{"compound": "AuZn on β-Ga₂O₃(100)", "method": "ML-r2SCAN with HSE06 band edges", "remark": "this method failed a lab check", "electron barrier [eV]": 0.45}
{"compound": "non-crystalline Se₀.₆₉Ga₀.₂₇Ge₀.₀₄", "method": "ML-r2SCAN+rVV10", "remark": "a learned potential made the glass", "density [g/cm³]": 4.54}
{"compound": "Tl(101̄0) contact to Bi₂Te₃ monolayer", "method": "ML-r2SCAN+rVV10 with HSE06 band edges", "remark": "this method failed a lab check", "electron barrier [eV]": -0.81}
{"compound": "Nb₃Pt on InAlAs₂(001)", "method": "ML-DFT-r2SCAN", "interface energy [J/m²]": 0.74}